ML estimates for known or invented materials (not simulated directly):

With ML-r2SCAN, we obtain for ZrNi2Ga (P63/mmc) a bulk modulus B0 of 164 GPa.